ML estimates.

Task: estimate the ML-r2SCAN+rVV10 result for Cs₃Sr₂Cl₇ (I4/mmm, No. 139).
Answer: in-plane (ab) hole effective mass 5.4 m0